Crystal & Symmetry & Case & Method & Remark & (0/1-) level relative to the valence band maximum [eV] \\
\hline
BiAl2Te4 & P4/nnc & V_Te center & ML-r²SCAN with HSE06 band edges & further charges may be stable & 1.36 \\
wurtz-stannite Cu2ZnGeTe4 & - & Zn_Ge center & ML-r²SCAN with HSE06 band edges & further charges may be stable & 0.04 \\
zinc germanium arsenide (ZnGeAs2) & I-42d & Al_Ge center & ML-r²SCAN with HSE06 band edges & further charges may be stable & 0.01 \\
MgAl2GeN4 & I-42m & V_N center & ML-DFT-HSE06 & further charges may be stable & 4.18 \\